Estimates, from a fitted model

compound | ML-estimated volume per atom [Å³]
KCr3Cl4S7 is 22.2
LiEuSnS$_4$ is 23.0
CeScN$_2$ is 13.74
Ge$_6$H$_{12}$C$_4$N$_2$O$_{13}$ is 10.70
Ga$_7$Rh$_3$ is 15.46
In$_2$DyRuZn$_6$ is 17.41
Li$_2$BeS$_2$ is 15.11
AgH$_7$Cl$_6$O$_2$F$_4$ is 14.81
B2MnC2 is 8.13
Rb$_2$TeCl$_{0.84}$F$_{5.16}$ is 20.9
NaZr$_2$AlP$_4$O$_{16}$ is 13.75
CeClGa is 24.7
NdGe2HLi6 is 15.36
Fe0.9Mn0.1O is 10.28
NaLa$_3$O$_5$ is 15.77
Sr2ScN2Cl is 19.07